Estimates, from a fitted model

ML-estimated direct gap [eV]:
PtN1.3O0.7: 1.49
Cs2S0.6Se0.4: 3.09
Ga2CuS4: 1.60
La0.55Bi1.45S3: 1.42
Eu3Ag2Sn2Se7.8S0.2: 1.87
zinc indate: 3.40
rhombohedral Ba2In3Se2 (R-3m, no. 166): 1.26
Zn2SnGeP4: 2.12
Ca3Ag2Sn2Se8: 1.82
Sb0.5Hf0.6N0.4O1.5: 3.22
NbLi3S4: 3.22
CaMg3Pb3.5Ce0.5O12: 2.74
Pt12Cs6O11: 1.01
SrCsAsS4: 3.06
CoYO4: 1.74
Sn0.91In0.09S: 1.28
rhombohedral Sb2Te1.02Se1.98 (R-3m, no. 166): 0.28
KGd(TeO4)2: 4.13
RbZr4N12: 2.54
WAs3O9: 3.78
YLiSe2: 3.53
rhombohedral AgIn0.96Sn0.04O2 (R-3m, no. 166): 2.96
RuTiSe: 1.76
FeGe3P3: 0.84
AgNaSe: 1.29
Pd3Ta6K6N16: 1.86
Ir0.67S0.1Se1.9: 0.82
PdK2Ge2: 1.26
Li2RuF6: 2.40
SrAgCuSe3: 0.94
Pb3RhP3: 0.51